A fitted model's guesses for possibly hypothetical materials.

Cu12 Hg1 K6 Mg4 Te7 U2 (space group C2/m)
functional: ML-r²SCAN+rVV10
splitting between the top valence band and the next same-spin band: 0.029 eV

Ag1 F5 Ga1 Li1 (space group C2/c)
functional: ML-r²SCAN with spin–orbit coupling
r²SCAN energy gap with spin-orbit interaction: 2.88 eV

C13H12Te2 (space group P21212)
functional: ML-r²SCAN+rVV10 shifted to the HSE06 gap
refractive index n (λ = 589 nm): 2.17

Bi4 F3 Mg1 Pd5 (space group Imm2)
functional: ML-DFT-HSE06
predicted E_g (with SOC): 0.00 eV

Mn3VZn9Ni16N10 (space group P2)
functional: ML-DFT-r2SCAN
single-crystal elastic constant C12: 128 GPa

Ir2 Sr6 Ti1 (space group P-3m1)
functional: ML-DFT-r2SCAN
shear-wave speed c_s: 1.45 km/s

MgP2O6 (space group C2/m), (111) surface
functional: ML-DFT-r2SCAN
predicted surface bandgap E_g: 5.24 eV

Cl3 Fe2 P1 (space group Pmn21)
functional: ML-r²SCAN+U+rVV10
magnetic moment per atom: 0.000 μB per atom